Estimated by a model fitted to DFT

We ran surrogate r²SCAN+rVV10 on trigonal discandium carbide (01-11)/cubic cesium bromide (110) (remark: this method failed a lab check: work of separation) and found that its work of separation is 0.7 J/m². We ran surrogate r²SCAN+rVV10 on rhombohedral GST124 (0001)/monoclinic Cu2SiS3 (010) and found that its work of separation is 0.27 J/m².